These calculated values have been blurred a little, so none is exact

formula  symmetry  case  method  remark  result
silicon  -  Te on Si's site next to interstitial F  approximate HSE06  -  E_B (neutral) 1.71 eV
InGaZnO4  P2/m  O monovacancy with a single In vacancy as its nearest neighbour, an ordered alloy  approximate HSE06  the host may rearrange around v_In–v_O(+2); a lower state of v_In–v_O(+2) may be missing; the host may rearrange around v_In(0)  complex binding energy, v_In(0) + v_O(+2) → v_In–v_O(+2) 1.26 eV
molybdenite (MoS2)  P63/mmc  N on S's site next to Ti on Mo's site  approximate HSE06  -  binding energy of the -1 complex 0.26 eV
monoclinic HfO2  -  Lu_Hf substitutional defect adjacent to the O vacancy  approximate HSE06  -  binding energy of the neutral pair 4.09 eV
β-Ga2O3  C2/m  S_O substitutional defect directly beside substitutional Si on the Ga site  approximate HSE06  -  +3/+1 thermodynamic level below the CBM 2.69 eV
HfZrO4  Pc  N replacing an O atom, an ordered alloy  approximate HSE06  -  energy of the +1/-1 transition below the conduction band bottom 4.35 eV
wurtzite AlN  -  Si_Al-Y_Al pair  approximate HSE06  -  location of ε(+1/0) above the valence band edge 5.48 eV
CaF2  Fm-3m  Cu_i^+1, fluorite-type  approximate r2SCAN  -  migration barrier (in all three dimensions) 1.88 eV
GeO2  P42/mnm  Pd in interstitial configuration carrying total charge +2, rutile  approximate HSE06  -  activation energy for migration (along [0 0 1]) 0.6 eV
alpha-Al2O3  R-3c  Hf on Al's site next to interstitial O  approximate HSE06  -  binding energy in the neutral charge state 3.47 eV
bixbyite Y2O3  -  Ge_Y-H_i complex  approximate HSE06  -  association energy for Ge_Y(-1) + H_i(-1) → Ge_Y–H_i(-2) 0.09 eV
anatase (TiO2)  -  Mg on Ti's site next to Y on Ti's site  approximate HSE06  the host may rearrange around Mg_Ti–Y_Ti(+1); a lower state of Mg_Ti–Y_Ti(+1) may be missing; the host may rearrange around Y_Ti(+1)  pair binding energy at total charge +1 1.11 eV
diamond-cubic Ge  -  Sn on Ge's site next to interstitial F  approximate HSE06  -  binding energy associated with Sn_Ge(0) + F_i(+1) → Sn_Ge–F_i(+1) 0.07 eV
Si2N2O  Cmc21  N vacancy  approximate HSE06  v_N(+3) can rearrange into a lower defect; v_N can rearrange into a lower defect  +3/+1 level relative to the VBM 0.83 eV
zinc-blende BN  -  C_N-S_N complex  approximate HSE06  -  pair binding energy for a Fermi level at the valence band's top 0.19 eV
Sc2O3  -  Ni interstitial in the 0 charge state, bixbyite  approximate r2SCAN  -  activation energy for migration (in all three dimensions) 1.26 eV